This document contains no calculations or measurements, only machine-learned estimates of what each named method would give. Some random noise has been added.

Modelling the Se2Ga2V complex in α-Ge with ML-estimated HSE, one finds that the total association energy (energy released when the vacancy and all dopants come together, all species neutral) is about 5.4 eV.
In the ML-estimated HSE description of the defect in diamond cubic Si (Fd-3m) made by adding one oxygen atom in an interstitial position to a vacancy decorated with four Se on adjacent substitutional sites, the incremental binding energy (separate cluster and interstitial minus the combined complex, all neutral) is 1.1 eV.
The ML-estimated HSE data give the binding energy (positive if they attract) (between neutral defects) for a nearest-neighbor Pt_{i}–Hf_{i} pair in zinc-blende Si0.5Ge0.5 (F-43m, No. 216, alloy with ordered site occupancy) as 1.2 eV.
Note on the Ca–W complex (Ca_Ge–W_i) in germanium: binding energy (positive if they attract) (between neutral defects) with ML-estimated HSE is about 2.1 eV.
The predicted interstitial-to-cluster binding energy for the defect in germanium made by adding one boron atom in an interstitial position to a vacancy whose nearest neighbours include four B (remark: all defects neutral), using ML-estimated HSE, is 3.7 eV.
The table lists the ML-estimated HSE association energy for neutral pair from neutral constituents (isolated defects minus complex) for a nickel interstitial next to a nickel interstitial in α-Ge as 0.8 eV.
We consider an aluminum–platinum defect pair (Al(i)–Pt(i)) in diamond-cubic germanium, for which the ML-estimated HSE E_bind (positive if bound) for neutral pair from neutral constituents is 0.95 eV.
The ML-estimated HSE value of the total association energy (energy released when the vacancy and all dopants come together, all species neutral) for a single SeSn3V defect in Si is 5.13 eV.
For the binding energy (positive means attraction) for neutral pair from neutral constituents of a defect pair of a Na interstitial defect and a substitutional Sn impurity in germanium, ML-estimated HSE yields about 0.1 eV.
